Output of a DFT surrogate for possibly hypothetical materials.

1. Na<sub>2</sub>Co(BrO<sub>3</sub>)<sub>4</sub> (space group P4<sub>2</sub>/m): ML-r²SCAN+U shifted to the HSE06 gap direct absorption at 589 nm 0.0 per μm